## Na3Ti2Bi10 in Cmc21
ML-r²SCAN results
phonon-limited resistivity at 300 K: 171 μΩ cm

## TaAl3 in Pm-3m, (221) surface
ML-r²SCAN results
work function: 4.32 eV

## AlN(10-10)/BiTaO4(110) interface
ML-r2SCAN+rVV10 results
remark: this method failed a lab check
work of separation: 2.27 J/m²

## P6/mmm NdGa2(0001) on P63/mmc ScAl3C3(0001), fit 2
ML-r2SCAN+rVV10 with HSE06 band edges results
remark: this method failed a lab check; 4f levels left out
electron barrier: 0.38 eV

## LiTiF5 in #15
ML-r²SCAN results
remark: without LO-TO splitting
top optical phonon: 704 cm-1

## BeFe2S4 in #121
ML-r²SCAN results
bulk modulus: 46.5 GPa

## Ba2AlSn2 in #12
ML-r²SCAN results
energy of formation: -0.62 eV/atom

## Im-3m V(100) on Fm-3m PbF2(110)
ML-r2SCAN+rVV10 with HSE06 band edges results
remark: this method failed a lab check
electron barrier: 1.70 eV

## BaSrCa2Te4 in P2/m, Sb on Ba's site
ML-HSE06 results
remark: further charges may be stable
transition level above valence band (+1/0): 1.23 eV

## non-crystalline (ZrO2)0.53(SnO2)0.28(GeO2)0.19
ML-r2SCAN+rVV10 results
remark: a learned potential made the glass
Young's modulus: 120 GPa

## amorphous W79Hf12Ta9
ML-r²SCAN results
remark: a learned potential made the glass
formation energy: 0.34 eV/atom

## Zr3Te(110) surface in #86
ML-r²SCAN results
surface energy: 1.22 J/m2